Estimated by a model fitted to DFT

crystal  functional  remark  result
film of ScAlO3 (001) [Pnma] on TlI (010) [Cmcm]  ML-predicted r2SCAN+rVV10  -  interface separation energy 0.5 J m⁻²
film of TiSe (10-10) [P63/mmc] on MgSb2O6 (100) [P42/mnm]  ML-predicted r2SCAN+rVV10  this method failed a lab check: work of separation  interface separation energy 2.2 J m⁻²
P6/mmm YSi2(10-10) on P-3m1 TiS2(0001)  ML-predicted r2SCAN+rVV10  this method failed a lab check: work of separation  interface separation energy 0.6 J m⁻²
film of HfSi2 (010) [Cmcm] on ZnSiAs2 (100) [I-42d]  ML-predicted r2SCAN+rVV10  this method failed a lab check: work of separation  interface separation energy 1.8 J m⁻²
film of Gd2BiO2 (001) [I4/mmm] on ZrS (001) [P4/nmm]  ML-predicted r2SCAN+rVV10  -  interface separation energy 1.7 J m⁻²
film of GaSb (100) [F-43m] on AlSb (100) [F-43m]  ML-predicted r2SCAN+rVV10  -  interface separation energy 2.1 J m⁻²
P63/mmc Mg(0001) on P4/nmm BaHCl(101)  ML-predicted r2SCAN+rVV10  this method failed a lab check: work of separation  interface separation energy 0.3 J m⁻²
Re (0001)–Ni2Si (100) interface  ML-predicted r2SCAN+rVV10  this method has passed no lab check, and failed one on pairs that react  work of interfacial separation per unit area 4.4 J m⁻²
Fm-3m Co2MnSi(111) on R-3 BiI3(0001)  ML-predicted r2SCAN+rVV10  this method failed a lab check: work of separation  interface separation energy 1.1 J m⁻²
P-6m2 MoP(0001) on I4/mcm Ta5Ge3(101)  ML-predicted r2SCAN+rVV10  -  interface separation energy 4.7 J m⁻²
Amm2 BaTiO3(100) on P63/mmc InGaO3(0001)  ML-predicted r2SCAN+rVV10  -  interface separation energy 1.2 J m⁻²
Fm-3m ErSb(100) on Cmcm Pd3S(110)  ML-predicted r2SCAN+rVV10  -  interface separation energy 2.2 J m⁻²
film of TlCl (110) [Pm-3m] on Bi2In4S9 (001) [P21/m]  ML-predicted r2SCAN+rVV10  -  interface separation energy 0.6 J m⁻²
P4/nmm SrHBr(001) on P4/nmm LaCuOSe(100)  ML-predicted r2SCAN+rVV10  -  interface separation energy 0.4 J m⁻²
F-43m InP(111)B on P63/mmc CaIn2P2(0001)  ML-predicted r2SCAN+rVV10  -  interface separation energy 1.9 J m⁻²
Pd (001)–MgWO4 (−111) interface  ML-predicted r2SCAN+rVV10  this method failed a lab check: a work of adhesion's change between two substrates  work of interfacial separation per unit area 0.9 J m⁻²
film of V (110) [Im-3m] on Sr4P2O (101) [I4/mmm]  ML-predicted r2SCAN+rVV10  this method failed a lab check: work of separation  interface separation energy 1.7 J m⁻²
film of RbCl (100) [Fm-3m] on MnS (100) [Fm-3m]  ML-predicted r2SCAN+rVV10  -  interface separation energy 0.3 J m⁻²
Cmcm ZrSi(001) on P3221 SiO2(10-10)  ML-predicted r2SCAN+rVV10  this method failed a lab check: work of separation  interface separation energy 2.9 J m⁻²
film of Bi (01-12) [R-3m] on Ni3P (110) [I-4]  ML-predicted r2SCAN+rVV10  -  interface separation energy 1.5 J m⁻²
film of Ta (110) [Im-3m] on YGe (001) [Cmcm]  ML-predicted r2SCAN+rVV10  -  interface separation energy 2.9 J m⁻²
Fm-3m Co2MnSn(110) on Fm-3m Au(110)  ML-predicted r2SCAN+rVV10  -  interface separation energy 2.8 J m⁻²
Pt (001)–WB (112) interface  ML-predicted r2SCAN+rVV10  this method has passed no lab check, and failed one on pairs that react  work of interfacial separation per unit area 4.6 J m⁻²
film of TaMoN (001) [P4/nmm] on Co (0001) [P63/mmc]  ML-predicted r2SCAN+rVV10  -  interface separation energy 2.2 J m⁻²
film of Ir (110) [Fm-3m] on Hf3Si2 (100) [P4/mbm]  ML-predicted r2SCAN+rVV10  -  interface separation energy 6 J m⁻²
film of HfSi (001) [Pnma] on WSi2 (110) [I4/mmm]  ML-predicted r2SCAN+rVV10  -  interface separation energy 3.2 J m⁻²
film of Ta5B6 (010) [Cmmm] on Ti3B4 (001) [Immm]  ML-predicted r2SCAN+rVV10  -  interface separation energy 5.2 J m⁻²
film of BaAg2 (011) [Imma] on BaNb7O9 (001) [P4/mmm]  ML-predicted r2SCAN+rVV10  -  interface separation energy 1.1 J m⁻²
film of Ag (100) [Fm-3m] on NbTe4 (110) [P4/mcc]  ML-predicted r2SCAN+rVV10  -  interface separation energy 0.9 J m⁻²
film of Nb2Se (001) [C2/m] on MnF2 (100) [P42/mnm]  ML-predicted r2SCAN+rVV10  this method failed a lab check: work of separation  interface separation energy 0.9 J m⁻²
film of Ta2Ni (101) [I4/mcm] on TiN (100) [Fm-3m]  ML-predicted r2SCAN+rVV10  -  interface separation energy 3.3 J m⁻²
film of CuAl2 (110) [I4/mcm] on TaNi3 (001) [Pmmn]  ML-predicted r2SCAN+rVV10  -  interface separation energy 4.1 J m⁻²